# Output of a DFT surrogate for possibly hypothetical materials

Within ML-r2SCAN with HSE06's shift, Ca₀.₈₄Hf₀.₁₆O₀.₈₆N₀.₂ glass (remark: a learned potential made the glass; this method failed a lab check) is found to have an estimated optical band gap (Tauc) of 3.4 eV.